{"formula": "CaCdSiSe4", "sg": "Ama2, no. 40", "xc": "ML-r²SCAN+rVV10", "mh* [m0]": 0.89}
{"formula": "Sr2Ho6IrSc", "sg": "Fm-3m, no. 225", "xc": "ML-r2SCAN meta-GGA", "plasma frequency ωp [eV]": 2.04}
{"formula": "KZnLa2Si4O12", "sg": "P-1, no. 2", "xc": "ML-r²SCAN+U", "predicted bandgap [eV]": 1.92}
{"formula": "In3AlP4", "sg": "P-43m, no. 215", "case": "substitutional magnesium impurity at the aluminum site", "xc": "an ML model of the study of a defect (r²SCAN, against HSE06's band edges)", "remark": "further charges may be stable", "defect formation energy at mid-gap under the most favorable growth conditions [eV]": 0.28}